# Properties predicted by machine learning (not calculations)

We ran ML-r2SCAN+rVV10 on a-Si0.17B0.14C0.69 (density 2.917 g/cm³) (remark: a learned potential made the glass) and found that its formation energy is 0.48 eV/atom.
When a Re3Pt electrode on silica is calculated with ML-r2SCAN (remark: a learned potential made the glass; this method failed a lab check), the effective work function is 4.55 eV.
When monoclinic AlTeSe3 (P2_1/c, #14) is calculated with ML-r2SCAN+rVV10, the electron effective mass is 0.41 m_e.
When orthorhombic MgTaNbN4 (Pna2_1, #33) (at T = 300 K) is calculated with ML-r2SCAN, the isotopically pure lattice thermal conductivity is 8.1 W/(m K).
When a-Si0.77Y0.23OxNy (N/(N+O) = 0.3) is calculated with an ML model of a learned potential, the density is 3.23 g/cm³.
We ran ML-r2SCAN+rVV10 on monoclinic Cd3TeSe2 (Cc, #9) (remark: without LO-TO splitting) and found that its highest zone-center phonon is 187 cm-1.
We ran an ML model of a learned potential on a-As55Se11Te34 and found that its density is 5.03 g/cm³.
When tetragonal MnRh2Zn (I4/mmm, #139) is calculated with ML-r2SCAN, the shear modulus is 80 GPa.